ML estimates for materials that may not exist

With ML-r²SCAN, we obtain for Sr2GaScTe5 (strontium gallium scandium telluride) [Cmc21] an estimated gap slope with log volume of 1.17 eV.